Surrogate-model predictions

formula; space group; case; functional; remark; result
β-Si3N4; P63/m; first-neighbour pair formed by Hf substituting for Si and one P atom in place of a host Si atom; ML-estimated HSE06; shallow levels aren't counted; -1/-2 thermodynamic level (from VBM) 4.86 eV
In2O3; -; interstitially diffusing N carrying total charge +5, bixbyite; ML-estimated r2SCAN; -; hopping barrier for long-range diffusion 1.46 eV
bulk 2H-WS2; -; K substituting for W paired with a Ni_W substitution; ML-estimated HSE06; shallow levels aren't counted; 0/-1 transition level relative to the CBM (downward) 1.11 eV
monoclinic HfO2; P21/c; substitutional B on the Hf site adjacent to interstitial Co; surrogate HSE06; shallow levels aren't counted; CBM-referenced depth of ε(+1/0) 2.59 eV
crystalline InGaZnO4, with Ga and Zn ordered in rows; -; Zn-on-Ga substitution in the first coordination shell of the Se-on-O substitution; ML-HSE06; -; Fermi-level-dependent binding energy at the conduction band's bottom 0.2 eV
In0.5Ga0.5As, with In and Ga in alternate (001) planes (the real alloy is mostly random); -; Ag on Ga's site next to Zn on Ga's site; estimated HSE06; -; fixed-charge binding energy (q = -2) -0.2 eV
zinc-blende CdTe; -; nearest-neighbour pair of a single F atom replacing Te and one P atom in place of a host Te atom; ML-HSE06; -; Fermi-level-dependent binding energy at the conduction band's bottom 0.34 eV
rutile TiO2; -; Ga_Ti-La_Ti pair; estimated HSE06; shallow levels aren't counted; +1/0 level, VBM-referenced 0.31 eV
diamond-cubic Ge; Fd-3m; Ga_Ge-Be_i pair; ML-estimated HSE06; -; binding energy (attraction positive) for Ga_Ge(-1) + Be_i(0) → Ga_Ge–Be_i(-1) 0.24 eV
ZrO2; P42/nmc; Mn atom at an interstitial site with charge +3, tetragonal; surrogate r2SCAN; -; migration barrier 2.07 eV
4H-SiC; -; 0 state of Co(i); ML-r2SCAN; -; activation energy for migration 1.22 eV
GeO2; -; Co interstitial carrying total charge 0, rutile; surrogate r2SCAN; -; activation energy for migration 0.24 eV